Rough figures, taken from calculations and perturbed at random

When Be migration by the interstitial mechanism in CdTe (space group F-43m) (zinc-blende, charge +2) is calculated with approximate r2SCAN, the 3D migration barrier is 0.14 eV. We ran approximate HSE06 on a complex of Al-site Sc and N-site O (Sc(Al)–O(N)) in AlN (aluminum nitride) and found that its E_bind for O(N)^+ + Sc(Al)^0 ⇌ (O(N)-Sc(Al))^+ (isolated defects minus complex) is 0.08 eV. We ran approximate HSE06 on Si on Hf's site next to Ta on Hf's site in HfZrO4 (space group Pc) (an ordered alloy) and found that its E_bind for EF at midgap (isolated defects minus complex) is 0.38 eV. We ran approximate HSE06 on a complex of a Sn vacancy and Sn-site Nb (V(Sn)–Nb(Sn)) in rutile tin dioxide (space group P4_2/mnm) (remark: Nb_Sn–v_Sn can rearrange into a lower defect; v_Sn can rearrange into a lower defect) and found that its E_bind for Nb(Sn)^+ + V(Sn)^3- ⇌ (Nb(Sn)-V(Sn))^2- (isolated defects minus complex) is 2.63 eV. We ran approximate HSE06 on Be on C's site next to S on C's site in C (space group Fd-3m) (remark: at or just beyond a band edge in HSE06) and found that its donor ionization energy (0/+) is 5.69 eV. We ran approximate HSE06 on Mg on Ti's site next to N on O's site in anatase TiO2 (space group I41/amd) and found that its (0/2+) level relative to the valence band maximum is 1.66 eV. When a complex of O at an interstitial site and a Si-on-C antisite defect (O(i)–Si(C)) in 4H-silicon carbide (space group P6_3mc) is calculated with approximate HSE06 (remark: the host may rearrange around Si_C–O_i(+4); Si_C–O_i(+4) may not be converged), the (2+/4+) level relative to the valence band maximum is -0.11 eV. We ran approximate r2SCAN on N(i) migration in ZnSe (zinc selenide) (q = 0, unpaired electrons: 1) and found that its 3D migration barrier is 1.38 eV. We ran approximate HSE06 on a complex of a S vacancy and Mo-site Ti (V(S)–Ti(Mo)) in 2H-molybdenum disulfide and found that its E_bind for Ti(Mo)^- + V(S)^0 ⇌ (Ti(Mo)-V(S))^- (isolated defects minus complex) is 0.88 eV. When La(i) migration in zinc-blende boron nitride (q = +3) is calculated with approximate HSE06 (remark: In r2SCAN a form with the displaced host atom further from the guest, or the host further rearranged, lies up to 1.0 eV below the lowest compact form), the 3D migration barrier is 4.52 eV. When Mg on Al's site next to Mg on Al's site in alpha-Al2O3 (space group R-3c) is calculated with approximate HSE06, the E_bind for Mg(Al)^- + Mg(Al)^0 ⇌ (Mg(Al)-Mg(Al))^- (isolated defects minus complex) is 0.16 eV. When a complex of an O self-interstitial and Ga-site Si (O(i)–Si(Ga)) in monoclinic InGaZnO4 (IGZO) (space group P2/m) (modeled as an ordered alloy) is calculated with approximate HSE06, the E_bind for EF at the CBM (isolated defects minus complex) is 1.56 eV. When a complex of O-site F and O-site C (F(O)–C(O)) in monoclinic hafnium oxide is calculated with approximate HSE06, the E_bind for C(O)^3+ + F(O)^+ ⇌ (C(O)-F(O))^4+ (isolated defects minus complex) is -0.79 eV. When Be on In's site next to N on P's site in zinc-blende InP (space group F-43m) is calculated with approximate HSE06, the E_bind for EF at midgap (isolated defects minus complex) is -0.16 eV. When a complex of Na at an interstitial site and O-site S (Na(i)–S(O)) in α-quartz silica (space group P3_221) is calculated with approximate HSE06, the acceptor ionization energy (-/0) is 5.25 eV. We ran approximate HSE06 on a complex of As-site Si and B-site Be (Si(As)–Be(B)) in c-boron arsenide and found that its E_bind for neutral defects (isolated defects minus complex) is -0.4 eV. When S(i) migration in ZnTe (zinc telluride) (q = -2) is calculated with approximate r2SCAN, the 3D migration barrier is 0.62 eV. We ran approximate r2SCAN on As(i) migration in β-gallium oxide (q = +3) and found that its migration energy along [0 1 0] is 0.93 eV. When Mo on W's site next to P on Se's site in 2H-WSe2 (space group P63/mmc) is calculated with approximate HSE06, the E_bind for Mo(W)^0 + P(Se)^- ⇌ (Mo(W)-P(Se))^- (isolated defects minus complex) is -0.09 eV. We ran approximate HSE06 on a complex of Ga-site Sc and N-site C (Sc(Ga)–C(N)) in GaN (gallium nitride) (remark: the host may rearrange around C_N(+3)) and found that its E_bind for C(N)^3+ + Sc(Ga)^0 ⇌ (C(N)-Sc(Ga))^3+ (isolated defects minus complex) is 0.55 eV. When a complex of an O self-interstitial and Zr-site Ta (O(i)–Ta(Zr)) in monoclinic zirconia (space group P2_1/c) is calculated with approximate HSE06 (remark: Ta_Zr–O_i(+1) is lower with its parts further apart), the (-/+) level relative to the valence band maximum is 2.19 eV. When Zn on In's site next to a vacancy of O in bixbyite In2O3 (space group Ia-3) is calculated with approximate HSE06, the E_bind for Zn(In)^- + V(O)^2+ ⇌ (Zn(In)-V(O))^+ (isolated defects minus complex) is 0.98 eV. We ran approximate HSE06 on a complex of Sb at a substitutional site and As at a substitutional site (Sb(Si)–As(Si)) in Si (silicon) and found that its E_bind for As(Si)^+ + Sb(Si)^+ + 2 e⁻ ⇌ (As(Si)-Sb(Si))^0 (isolated defects minus complex) is 0.08 eV. When a complex of a F vacancy and Ca-site La (V(F)–La(Ca)) in fluorite calcium fluoride is calculated with approximate HSE06 (remark: the host may rearrange around La_Ca(-2); some electrons of La_Ca(-2) may be the host's own; a lower state of La_Ca(-2) may be missing), the E_bind for EF at the CBM (isolated defects minus complex) is -0.29 eV. When a complex of an O vacancy and Si-site B (V(O)–B(Si)) in hafnon (hafnium silicate) is calculated with approximate HSE06, the (0/+) level relative to the valence band maximum is 5.14 eV. When a complex of H at an interstitial site and Mg-site Al (H(i)–Al(Mg)) in MgO (magnesium oxide) is calculated with approximate HSE06, the E_bind for EF at the VBM (isolated defects minus complex) is -0.21 eV. When Zr-site La (La(Zr)) in tetragonal ZrSiO4 (zirconium silicate) (space group I4_1/amd) is calculated with approximate HSE06, the (-/0) level's depth below the conduction band minimum is 5.92 eV. We ran approximate HSE06 on Ga on As's site next to Se on As's site in zinc-blende GaAs (space group F-43m) and found that its (-/0) level's depth below the conduction band minimum is 1.34 eV.